Machine-learning estimates, not calculations

cubic NaBr(100) deposited on tetragonal CdSnAs$_{2}$(110) by ML-predicted r2SCAN+rVV10 -> work of separation 0.3 J/m²
tetragonal SrGa$_{4}$(103) deposited on tetragonal VNi$_{3}$(101) by ML-predicted r2SCAN+rVV10 -> work of separation 3.3 J/m²
P-3m1 La2O2Se(01-11) on P-3m1 Sm2O2Se(01-11) by ML-predicted r2SCAN+rVV10 -> work of separation 1.2 J/m²
caesium chloride-type RuSi(110)–Ag(001) interface by ML-predicted r2SCAN+rVV10 (remark: this method has passed no lab check, and failed one on pairs that react) -> work of separation 2.3 J/m²
Ta-ended 211 MAX-type Ta$_{2}$AlC(0001)–AgMg(110) interface by ML-predicted r2SCAN+rVV10 (remark: this method has passed no lab check, and failed one on pairs that react) -> work of separation 3.2 J/m²
R-3m RbSmSe2(10-11) on Fm-3m LaP(100) by ML-predicted r2SCAN+rVV10 -> work of separation 0.5 J/m²
body-centered tetragonal In(101) deposited on orthorhombic Cu$_{2}$SnTe$_{3}$(101) by ML-predicted r2SCAN+rVV10 -> work of separation 0.7 J/m²
cubic MgAu(100) deposited on cubic AgSbF$_{6}$(100) by ML-predicted r2SCAN+rVV10 (remark: this method failed a lab check: work of separation) -> work of separation 4 J/m²
hexagonal Hf$_{5}$Si$_{3}$(10$\bar{1}$0) deposited on cubic ZnSe(110) by ML-predicted r2SCAN+rVV10 (remark: this method failed a lab check: work of separation) -> work of separation 2.2 J/m²
Pnma Co2Si(100) on I4/mcm Ta2Ni(211) by ML-predicted r2SCAN+rVV10 -> work of separation 5.9 J/m²
tetragonal Mo$_{5}$Si$_{3}$(110) deposited on cubic ZrRh$_{3}$(110) by ML-predicted r2SCAN+rVV10 -> work of separation 5 J/m²
α-Ta(110) deposited on orthorhombic Ca$_{2}$Si(100) by ML-predicted r2SCAN+rVV10 (remark: this method failed a lab check: work of separation) -> work of separation 1.7 J/m²